Rough figures, taken from calculations and perturbed at random.

For C at the O position neighboring C at the O position (CO–CO) in m-zirconia (remark: a level of C_O–C_O may be missing), the approximate HSE06 transition level below conduction band (+4/+2) is about 3.38 eV.
Result for Zr at the Si position neighboring Sn at the Si position (ZrSi–SnSi) in low quartz (silica), approximate HSE06 level, transition level below conduction band (+1/0): about 7.24 eV.
Turning to Ca on Al's site next to N on O's site in α-Al2O3 (R-3c), the approximate HSE06 transition level below conduction band (0/-1) amounts to about 5.92 eV.
Within the approximate HSE06 approximation, the transition level below conduction band (0/-1) for a substitutional S atom neighboring a substitutional S atom (SC–SC) in C (carbon) (Fd-3m, No. 227) takes the value 1.37 eV.
The transition level below conduction band (-3/-4) for a N vacancy neighboring Ge at the Al position (VN–GeAl) in AlN (aluminum nitride) (remark: Ge_Al–v_N(-4) may not be converged; a lower state of Ge_Al–v_N(-3) may be missing), according to approximate HSE06, is about -0.29 eV.
Approximate HSE06 transition level below conduction band (+1/0) for N at the O position neighboring Mg at the Cu position (NO–MgCu) in cuprite (cuprous oxide) (remark: Mg_Cu–N_O(+1) has rearranged away from the named sites; Mg_Cu–N_O(0) has rearranged away from the named sites): about 2.30 eV.
